Estimates for ideal, clean interfaces

Ba3As2O8(0001)/CeO2(111) was studied in ML-predicted r2SCAN+rVV10, where its interface separation energy equals 0.43 J/m².

Within ML-predicted r2SCAN+rVV10, AgLaOS(001)/CsPbF3(110) is found to have an interface separation energy of 0.55 J/m².

Within ML-predicted r2SCAN+rVV10, LaH2(111)/Ca2Nb2O7(110) (remark: this method failed a lab check: work of separation) is found to have an interface separation energy of 1.09 J/m².

Within ML-predicted r2SCAN+rVV10, Rh(001) on Si-ended CoSi(111) (FeSi structure) (remark: this method has passed no lab check, and failed one on pairs that react) is found to have a work of interfacial separation per unit area of 4.78 J/m².

Within ML-predicted r2SCAN+rVV10, HfTe3(001)/ZnSe(100) (remark: this method failed a lab check: work of separation) is found to have an interface separation energy of 0.39 J/m².

SmRh(100)/Cr5B3(112) was studied in ML-predicted r2SCAN+rVV10, where its interface separation energy equals 4.69 J/m².

Y2C(0001)/Mg(0001) was studied in ML-predicted r2SCAN+rVV10, where its interface separation energy equals 1.72 J/m².

Within ML-predicted r2SCAN+rVV10, Fm-3m Pd(111) on Fm-3m NaI(100) (remark: this method failed a lab check: work of separation) is found to have an interface separation energy of 0.83 J/m².

Within ML-predicted r2SCAN+rVV10, the interface between Fe(110) and Si3N4(0001) (α-silicon nitride type) (remark: this method failed its lab check) is found to have a work of interfacial separation per unit area of 2.7 J/m².

CuAl(11-2)/AlSb(110) was studied in ML-predicted r2SCAN+rVV10 (remark: this method failed a lab check: work of separation), where its interface separation energy equals 1.64 J/m².

A15 W(100)/Fe(110) was studied in ML-predicted r2SCAN+rVV10, where its interface separation energy equals 5.25 J/m².

Within ML-predicted r2SCAN+rVV10, Ni(110)/RbI(110) (remark: this method failed a lab check: work of separation) is found to have an interface separation energy of 0.63 J/m².